| Compound | Space group | System | Method | Vacuum work function [eV] |
|---|---|---|---|---|
| Eu5Sn3S12 | Pmc21, #26 | (021) surface plane | ML-r2SCAN | 4.99 |